ML estimates for known or invented materials (not first-principles results)

At the ML-r²SCAN+rVV10 level, Ba2SrCa3Se6 [C2/m, no. 12] shows a gap slope with pressure of -49 meV/GPa.
At the ML-HSE06 level, a chromium-on-magnesium substitution in Sr2MgSb2 [Ibam, no. 72] (remark: further charges may be stable) shows a transition level below conduction band (+1/0) of 1.2 eV.
At the ML-r2SCAN level, MoNi6Ga [R-3m, no. 166] shows an interband ε2 (3 eV) of 18.
At the ML-r²SCAN+rVV10 level, VWS4 [P-6m2, no. 187] shows a log moment slope with log volume of 0.5.
According to ML-r²SCAN+U and HSE06, LaNiFe3O7 [Aem2, no. 39] has a largest harvesting figure of 3.6 GPa.
At the ML-r2SCAN level, Ni2IrO5 [C2/c] shows a mean interband ε2 from 800 to 2500 nm of 24.
According to ML-r²SCAN+rVV10, LiWO3 [P2_1/c, no. 14] has a predicted band gap with spin-orbit coupling of 0.7 eV.
At the ML-r2SCAN level, Ti3RuSe6 [R-3, no. 148] shows a lowest plasma frequency of 1.8 eV.